Estimated by a model fitted to DFT

Task: estimate the estimated r2SCAN+rVV10 result for P4/nmm Ba2OTe(001) on Pnma Sr3SiO(010).
Answer: work of separation 0.68 J/m²

Task: estimate the estimated r2SCAN+rVV10 result for C2/m Ni3Sn4(001) on P4/mmm Sr2Nb5O9(001).
Answer: work of separation 1.15 J/m²

Task: estimate the estimated r2SCAN+rVV10 result for Ni(100) (Fm-3m) grown on TaTe2(20-1) (C2/m).
Answer: work of separation 1.76 J/m²

Q: What does estimated r2SCAN+rVV10 give for I-42m Cu2HgSiTe4(110) on Fm-3m BaF2(110)?
A: The work of separation is 0.37 J/m².

Q: What does estimated r2SCAN+rVV10 give for MoSe2(0001) (P63/mmc) grown on LaLuO3(100) (Pnma)?
A: The work of separation is 0.47 J/m².

Task: estimate the estimated r2SCAN+rVV10 result for BAs(100) (F-43m) grown on CdO(100) (Fm-3m).
Answer: work of separation 2.64 J/m²

Task: estimate the estimated r2SCAN+rVV10 result for Fm-3m ScB12(100) on Fd-3m Si(100) (remark: this method failed a lab check: work of separation).
Answer: work of separation 2.6 J/m²

Task: estimate the estimated r2SCAN+rVV10 result for InBi(102) (P4/nmm) grown on Fe3Al2Si4(010) (Cmcm).
Answer: work of separation 1.67 J/m²

Q: What does estimated r2SCAN+rVV10 give for P213 PdGa(110) on P2/c ZnWO4(010) (remark: this method failed a lab check: work of separation)?
A: The work of separation is 0.78 J/m².

Task: estimate the estimated r2SCAN+rVV10 result for Ga(010)/wurtzite-structured ZnO(10−10) (remark: this method failed a lab check: a work of adhesion's change between two substrates).
Answer: work of separation 1.52 J/m²

Q: What does estimated r2SCAN+rVV10 give for Ga(100) (Cmce) grown on Er2O2Se(0001) (P-3m1) (remark: this method failed a lab check: work of separation)?
A: The work of separation is 0.82 J/m².

Task: estimate the estimated r2SCAN+rVV10 result for YRh2(110) (Fd-3m) grown on HgIn(01-12) (R-3m).
Answer: work of separation 2.71 J/m²